Estimates, from a fitted model

Table. ML-estimated formation enthalpy [eV/atom].
N8O3 (P6_3/m, no. 176): 0.31
Cs2TeH6: -0.33
CeSr2RuO6: -2.78
silver hydride (Fm-3m, no. 225): 0.19
Be2CuI4Br2: -0.75
Li5Ge3: -0.33
lutetium hafnate: -3.80
Fe2Rh: -0.11